At the ML-r2SCAN+rVV10 shifted to the HSE06 gap level, CaAt₂ [P3̄m1] shows a refractive index nc at 589 nm of 2.2.
According to ML-r²SCAN, Hf8Co6SiAg8Ge [I-42m] has a cohesive energy of 4.8 eV per atom.
According to ML-r²SCAN, Cs₆Si₈NiPd [P3̄m1] has a refractive index anisotropy (Δn) of 0.47.
At the ML-r²SCAN level, PuY₃Ca₂₁Ge₃B₆ [P6̄m2] shows an absorption cross section per particle volume (C_abs/V) for a small sphere immersed in water, 700 to 1350 nm of 7.3 μm²/μm³.
At the ML-r2SCAN shifted to the HSE06 gap level, SrCaTl2Cu2Sb2O12 [Pc] shows a long-wavelength index of refraction of 2.2.
According to ML-r²SCAN, TiAgO(AsO4) [C2/c] has an energy separation between the two highest valence bands of 0.02 eV.
At the ML-r²SCAN level, Pt5O4 [P21/c] shows a DOS at the Fermi level of 0.33 per eV per atom.
At the ML-r²SCAN level, SrY2Sn2 [P4/mbm] shows a theoretical density of 5.5 g/cc.
At the ML-r²SCAN level, VTi₂B₈ [P4₂/mmc] shows a single-crystal elastic constant C33 of 509 GPa.
According to ML-r²SCAN, Ga₆CuCa₂ [C2/m] has a LSPR quality factor −ε′/ε″ (λ = 633 nm) of 0.5.
At the ML-r²SCAN level, Ga₃CuLa₂ [P6̄m2] shows a solar absorptance αs (opaque) of 47 %.
At the ML-r2SCAN+rVV10 level, Np2H2BrClF2 [R3m] shows a hole effective mass in the ab plane of 22 mₑ.
According to ML-r2SCAN shifted to the HSE06 gap, Li3Ag2O4 [Cmcm] has an ideal PCE at 0.5 μm absorber thickness (direct transitions only) of 23 %.
At the ML-r²SCAN level, SrCaHf6Pd8Au2 [P4mm] shows an E_form (SOC) of -0.7 eV per atom.
According to ML-r2SCAN+U, Co₃ZnBa₈Si₈O₂₈ [P4̄] has an ab-plane effective electron mass of 0.7 mₑ.
At the ML-r2SCAN+U shifted to the HSE06 gap level, Fe₁₄CrSrNaO₂₀ [P2₁] shows a linear absorption coefficient (direct transitions, 589 nm) of 2 per μm.